ML-r²SCAN+rVV10 predicts that Cu2MgSiTe4 in I-42m (at 300 K) has a κ_L (isotopically pure) of 6 W m⁻¹ K⁻¹. ML-DFT-r2SCAN gives an amorphous SiO2/HfO2 stack with an oxide layer whose cations are 50% actinium and 50% zirconium at a combined areal density of 3.6×10¹⁴ cm⁻² (remark: a learned potential made the glass; this method failed a lab check; the HfO2 is largely crystalline) a Vth change of -0.41 V. ML-DFT-r2SCAN gives FeSb2 in P4/m, No. 83 a plasma frequency of 2.4 eV. ML-DFT-r2SCAN gives Ba2PdHfO6 in P21/c, No. 14 a modulus of rigidity of 83 GPa.